Estimated by a model fitted to DFT

According to surrogate r²SCAN+rVV10, P-6m2 WC(10-10) on Pa-3 PdAs2(110) has a work of separation of 2.34 J/m². According to surrogate r²SCAN+rVV10, tetragonal TiAl(101) deposited on cubic Al(100) has a work of separation of 3.04 J/m². According to surrogate r²SCAN+rVV10, cubic BaNbO3(110) deposited on cubic PbS(100) (remark: this method failed a lab check: work of separation) has a work of separation of 0.99 J/m². At the surrogate r²SCAN+rVV10 level, hexagonal WB2(0001) deposited on tetragonal CsAgO(101) (remark: this method failed a lab check: work of separation) shows a work of separation of 0.65 J/m². According to surrogate r²SCAN+rVV10, tetragonal TiAl3(101) deposited on rhombohedral RbLuSe2(0001) (remark: this method failed a lab check: work of separation) has a work of separation of 0.42 J/m². At the surrogate r²SCAN+rVV10 level, P-6m2 LiPd(10-10) on I4/mmm Pa(101) shows a work of separation of 4.27 J/m². At the surrogate r²SCAN+rVV10 level, trigonal PtSe2(0001) deposited on cubic Rh(110) shows a work of separation of 1.94 J/m². At the surrogate r²SCAN+rVV10 level, cubic NbO(110) deposited on cubic SrMg(110) shows a work of separation of 1.62 J/m². According to surrogate r²SCAN+rVV10, hexagonal Ti2AlN(0001) deposited on orthorhombic TaNi3(001) has a work of separation of 5.33 J/m². According to surrogate r²SCAN+rVV10, tetragonal PbTiO3(100) deposited on rhombohedral RbHoSe2(10-14) has a work of separation of 0.88 J/m². At the surrogate r²SCAN+rVV10 level, Ti(0001) on a Mo2C(101) substrate (remark: this method has passed no lab check, and failed one on pairs that react) shows a work of separation of 5.15 J/m². At the surrogate r²SCAN+rVV10 level, Fm-3m InTe(110) on Pm-3n Nb3Sn(110) shows a work of separation of 2.74 J/m². At the surrogate r²SCAN+rVV10 level, cubic YZn(110) deposited on rhombohedral Ga2O3(0001) (remark: this method failed a lab check: work of separation) shows a work of separation of 2.69 J/m². According to surrogate r²SCAN+rVV10, orthorhombic Ni2Ge(100) deposited on hexagonal Li3N(10-10) (remark: this method failed a lab check: work of separation) has a work of separation of 1.71 J/m². According to surrogate r²SCAN+rVV10, cubic TiW(100) [bcc (100)] deposited on rhombohedral SrNiF6(11-20) (remark: this method failed a lab check: work of separation) has a work of separation of 5.24 J/m². According to surrogate r²SCAN+rVV10, I4/mcm Nb5Si3(101) on Pna21 CdP2(100) (remark: this method failed a lab check: work of separation) has a work of separation of 2.19 J/m². According to surrogate r²SCAN+rVV10, Cu(111) on a TiAl-terminated Ti3AlN(001) substrate (remark: this method has passed no lab check, and failed one on pairs that react) has a work of separation of 3.1 J/m². At the surrogate r²SCAN+rVV10 level, cubic ScAl3(110) deposited on rhombohedral CaPtF6(01-12) (remark: this method failed a lab check: work of separation) shows a work of separation of 4.47 J/m². At the surrogate r²SCAN+rVV10 level, rhombohedral MoS2(0001) deposited on trigonal HfS2(0001) shows a work of separation of 0.28 J/m². According to surrogate r²SCAN+rVV10, Pb(001) on ZrN(001) (rock salt structure) (remark: this method has passed no lab check, and failed one on pairs that react) has a work of separation of 1.18 J/m². At the surrogate r²SCAN+rVV10 level, cubic ZrB12(100) deposited on tetragonal Pa(110) shows a work of separation of 4.4 J/m². According to surrogate r²SCAN+rVV10, cubic PrHg(110) deposited on rhombohedral B13C2(01-15) has a work of separation of 2.82 J/m². According to surrogate r²SCAN+rVV10, Fm-3m SrO(100) on R-3m GeSb2Te4(0001) has a work of separation of 0.37 J/m². According to surrogate r²SCAN+rVV10, Fm-3m Cu(100) on Pm-3m YAg(110) has a work of separation of 2.84 J/m². At the surrogate r²SCAN+rVV10 level, R-3m Sb(0001) on F-43m GaP(111)B (remark: this method failed a lab check: work of separation) shows a work of separation of 0.64 J/m². At the surrogate r²SCAN+rVV10 level, orthorhombic Nb2C(100) deposited on tetragonal CrO2(100) shows a work of separation of 3.23 J/m². According to surrogate r²SCAN+rVV10, cubic TmAu(110) deposited on orthorhombic LaYO3(001) (remark: this method failed a lab check: work of separation) has a work of separation of 1.94 J/m². At the surrogate r²SCAN+rVV10 level, hexagonal NbGe2(0001) deposited on cubic ZrRh3(111) shows a work of separation of 4.43 J/m². At the surrogate r²SCAN+rVV10 level, tetragonal CdAs2(100) deposited on cubic ZrO2(111) shows a work of separation of 0.57 J/m². According to surrogate r²SCAN+rVV10, P6/mmm AlB2(10-12) on Fm-3m HoN(100) (remark: this method failed a lab check: work of separation) has a work of separation of 1.86 J/m². At the surrogate r²SCAN+rVV10 level, P4/mmm FePt(001) on P6/mmm YB2(10-11) shows a work of separation of 3.39 J/m². At the surrogate r²SCAN+rVV10 level, P-6m2 TaN(11-20) on Pm-3m HfRu(110) shows a work of separation of 3.81 J/m².